Estimates for ideal, clean interfaces

* MgAu(110) [Pm-3m]/LuNbO4(110) [C2/c] interface: ML-r2SCAN+rVV10 (remark: this method failed a lab check: work of separation) W_sep 1.4 J m-2
* P-4m2 Ga2AsP(001) [zincblende (100)] on C2/c Y2MoO6(100): ML-r2SCAN+rVV10 W_sep 0.9 J m-2
* CoSi(100) [P213]/Rh(100) [Fm-3m] interface: ML-r2SCAN+rVV10 W_sep 4.5 J m-2
* BaHBr(001) [P4/nmm]/PbSe(100) [Fm-3m] interface: ML-r2SCAN+rVV10 W_sep 0.4 J m-2
* CrN(100) [Fm-3m]/CaSnO3(01-12) [R-3] interface: ML-r2SCAN+rVV10 W_sep 1.9 J m-2
* R-3c Fe2O3(10-11) on Pnma Ca2Ge(001): ML-r2SCAN+rVV10 W_sep 2.6 J m-2
* Pm-3m FeRh(110) on Pm-3m K3AuO(110): ML-r2SCAN+rVV10 (remark: this method failed a lab check: work of separation) W_sep 1.7 J m-2
* NbSe2(0001) [P63/mmc]/Gd2BiO2(103) [I4/mmm] interface: ML-r2SCAN+rVV10 W_sep 1.1 J m-2
* HoTl(110) [Pm-3m]/Cu3Sn(100) [Pmmn] interface: ML-r2SCAN+rVV10 W_sep 2.1 J m-2
* KF(100) [Fm-3m]/MgF2(110) [P42/mnm] interface: ML-r2SCAN+rVV10 W_sep 0.6 J m-2
* PdTe(10-10) [P63/mmc]/MgAl2O4(110) [Fd-3m] interface: ML-r2SCAN+rVV10 (remark: this method failed a lab check: work of separation) W_sep 0.7 J m-2
* Ti5Se4(110) [I4/m]/RbAu(110) [Pm-3m] interface: ML-r2SCAN+rVV10 (remark: this method failed a lab check: work of separation) W_sep 0.9 J m-2
* Sb(0001) on a BaO-ended BaTiO3(001) substrate: ML-r2SCAN+rVV10 (remark: this method failed a lab check: a work of adhesion's change between two substrates) W_sep 0.4 J m-2
* R-3m MgCN2(01-12) on I4/mmm CaO2(001): ML-r2SCAN+rVV10 W_sep 0.7 J m-2
* PtGe(011) [Pnma]/MoO2(101) [P42/mnm] interface: ML-r2SCAN+rVV10 W_sep 1.5 J m-2
* TiH2(101) [I4/mmm]/Bi2GeO5(100) [Cmc21] interface: ML-r2SCAN+rVV10 (remark: this method failed a lab check: work of separation) W_sep 2.1 J m-2